Learned estimates of DFT results for possibly hypothetical materials

When the interface of YScO₃ with BaSn₀.₅Ti₀.₅O₃ (substrate: LaAl₀.₂₅Sc₀.₇₅O₃(001)) is calculated with an ML model of a dielectric-dependent hybrid with spin–orbit coupling (remark: this method failed a lab check), the valence band lineup (first layer measured from the second layer) is 0.25 eV.
When C₁₈H₃₀N₄S₂ (P-1) is calculated with ML-r²SCAN+rVV10, the hole effective mass m_p* is 7.7 m₀.
When a neutral vacancy on the Ga sublattice (VGa) in Sr₂GaTiS₅ (Cmc2₁) (Ga-rich) is calculated with ML-DFT-r2SCAN, the formation enthalpy is 2.17 eV.
When CsTaS6 (Cc) is calculated with ML-r²SCAN+rVV10, the hole effective mass m_p* is 5.4 m₀.
When non-crystalline Nb₀.₆₄Si₀.₂₃Al₀.₁₃O₁.₇₃N₀.₃₅ is calculated with ML-r²SCAN+rVV10 (remark: a learned potential made the glass), the formation energy is -2.60 eV per atom.
When a neutral vacancy on the O sublattice (VO) in Fr₂PuO₄ (I4/mmm) (O-rich) is calculated with ML-r²SCAN+U, the formation enthalpy is 2.60 eV.
When a cubic Ta₃Al₂C (110)/tetragonal AgGaSe₂ (110) Schottky contact is calculated with ML-r²SCAN+rVV10 with HSE06 band edges (remark: this method failed a lab check), the Schottky barrier to the conduction band is 0.16 eV.
When amorphous Sb7Se93 is calculated with ML-DFT-HSE06 (remark: a learned potential made the glass), the predicted electronic gap not counting tail states is 1.97 eV.
When a CdSi₂AgS₂Cl₇(010) slab (Cm) is calculated with ML-r²SCAN+D4, the ionization energy is 6.84 eV.
When Zn3Ti2O7 (Cmc21) is calculated with ML-DFT-r2SCAN, the shear modulus is 77 GPa.
When the Mg₂Y–InAs (001) interface is calculated with ML-DFT-r2SCAN, the specific interfacial energy is -1.28 J m⁻².
We ran ML-r²SCAN+rVV10 with HSE06 band edges on the tetragonal MgF₂ (110)/tetragonal MgH₂ (101) interface and found that its valence band lineup (film measured from the substrate) is -3.90 eV.
When non-crystalline Ga₁₉Ge₂₄Si₁₉Te₃₈ (at.%) is calculated with ML-r²SCAN+rVV10 (remark: a learned potential made the glass), the formation energy is -0.01 eV per atom.
We ran ML-r²SCAN+rVV10 on a Na₄Mo₅S₂₀(001) slab (P1) and found that its E_surf is 0.18 J m⁻².
We ran ML-DFT-r2SCAN on an Al₂CoSb(001) slab (I4/mmm) and found that its vacuum work function is 4.72 eV.
When La₅Cu₂Cl₉ (P-1) is calculated with ML-DFT-r2SCAN, the conduction-band effective mass is 3.1 m₀.
We ran ML-r²SCAN+rVV10 on PtAlF7 (P21/c) and found that its shear modulus is 36.2 GPa.
We ran ML-r²SCAN, quasi-harmonic to first order on PtZrO₄ (P2/c) and found that its mean linear thermal expansion coefficient at room temperature from r2SCAN is 3.5 ×10⁻⁶ K⁻¹.
We ran ML-r²SCAN+rVV10 with HSE06 band edges on the SnSe (100) [Pnma]/cubic PbS (100) interface and found that its valence band lineup (film measured from the substrate) is -0.14 eV.
When yttrium(III) nitride (Fm-3m) is calculated with ML-r²SCAN+rVV10, the formation enthalpy is -2.05 eV per atom.
We ran ML-DFT-HSE06 on KNaNiGeO₄ (I-4) and found that its predicted energy band gap is 4.03 eV.
We ran ML-r²SCAN+rVV10 on BaCrGaGeP₂F₂ (I4mm) and found that its formation enthalpy is -1.60 eV per atom.
We ran an ML model of a learned potential on non-crystalline Si₀.₈₅Ta₀.₁₅O₁.₃₆N₀.₄₈ and found that its mass density is 3.33 g/cc.
When W₂Rh₃ (R-3m) is calculated with ML-DFT-r2SCAN, the B_0 is 304 GPa.